# Properties predicted by machine learning (not first-principles results)

Zn2GeSiP4 [I-4, #82], Al-for-Si substitution by ML-r2SCAN with HSE06 band edges (remark: further charges may be stable) → charge-state transition level (+/0) referenced to the VBM 0.01 eV
CaAl3 [P63/mmc] by ML-DFT (PBEsol) → bulk modulus K 56 GPa
Sc2SeO6 [C2/c, #15] by ML-r2SCAN and HSE06 → static relative permittivity 16.1
NiSbO2 [P2/c], (100) surface by ML-DFT (r2SCAN) → surface energy γ 0.35 J m-2
InAs/In0.5Ga0.5As0.4375Sb0.5625, coherently strained to (001)-oriented GaSb by ML-HSE06 + spin-orbit coupling (remark: this method failed a lab check) → conduction band discontinuity ΔEc (positive if higher in In0.5Ga0.5As0.4375Sb0.5625) 0.41 eV
Cr3RhN [Pm-3m, #221] by ML-DFT (r2SCAN) → predicted VBM–CBM gap 0.00 eV
AgMg2GaS4 [I-42m, #121] by ML-DFT (r2SCAN) → static relative permittivity 7.3
Li2EuSiS4 [I-42m, #121] by ML-DFT (r2SCAN) → enthalpy of formation -1.58 eV atom⁻¹
K3Tb(PO4)2 [P21/m, #11] by ML-DFT (r2SCAN) → me* 0.57 mₑ
GeOS [P21/c, #14] by ML-r2SCAN+rVV10 → predicted VBM–CBM gap 3.03 eV
amorphous As24La11Ge10Te29S26 by ML-hybrid DFT (HSE06) (remark: a learned potential made the glass) → predicted Eg (without band tails) 1.88 eV
(101)-oriented NaPS3 surface [P42/mnm, #136] by ML-r2SCAN+rVV10 → IP 5.87 eV
stack with a mixed oxide of dysprosium (75%) and lithium (25%) between amorphous SiO2 and amorphous HfO2 by ML-DFT (r2SCAN) (remark: a learned potential made the glass; this method failed a lab check; the HfO2 is largely crystalline) → shift in threshold voltage -0.568 V
RbK2PtO2 [Pnnm, #58] by ML-PBEsol+U → static relative permittivity 10.5
(122)-oriented Th2U3Pa3Fe8 surface [Pmm2, #25] by ML-r2SCAN+rVV10 → surface energy γ 1.73 J m-2
Ag3ZrCl8 [C222], (201) surface by ML-r2SCAN+rVV10 → electron work function 6.53 eV
SrCaTb2Ho2Se8 [P-4m2] by ML-r2SCAN+rVV10 → mh* 0.77 mₑ
PrIn2As2 [I4/mmm, #139] by ML-DFT (r2SCAN) → enthalpy of formation -0.66 eV atom⁻¹
stack with a mixed oxide of thallium (75%) and gallium (25%) between amorphous SiO2 and amorphous HfO2 by ML-DFT (r2SCAN) (remark: a learned potential made the glass; this method failed a lab check; the HfO2 is largely crystalline) → shift in threshold voltage -1.036 V
hexagonal Ti2AlC(0001)/hexagonal AlN(10-10) stack by ML-r2SCAN+rVV10 with HSE06 band edges (remark: this method failed a lab check) → n-type barrier height 2.38 eV
(10-13)-oriented Co3Cu2SiMo3C2 surface [P-3m1, #164] by ML-DFT (r2SCAN) → electron work function 4.53 eV
gold, dilute Rh dopant by ML-DFT (r2SCAN) → ΔH_sol (elemental solute reference) 0.53 eV
AgBiMo2O8 [I-4m2] by ML-DFT (r2SCAN) → me* 1.29 mₑ
VTi electrode on a-Al2O3 by ML-DFT (r2SCAN) (remark: a learned potential made the glass; this method failed a lab check) → effective work function (EWF) 3.73 eV